crystal	method	remark	result
In(101)/La2SiO5(−101) stack	ML-r²SCAN+rVV10 with HSE06 band edges	-	n-SBH 2.45 eV
non-crystalline La0.45Ti0.38Te0.09Nb0.08O1.815	ML-r²SCAN+rVV10	a learned potential made the glass	density (d) 5.33 g/cc